Rough figures, taken from calculations and perturbed at random

| Compound | System | Functional | E_m in the (0 0 1) plane [eV] |
|---|---|---|---|
| hexagonal La2O3 | zirconium diffusing interstitially, charge state +2, unpaired electrons: 2 | approximate r2SCAN | 2.26 |